Machine-learning estimates, not calculations

## P63/mmc RhTe(10-11) on P63/mmc Sr(0001)
surrogate r2SCAN+rVV10 results
work of separation: 2.15 J/m^2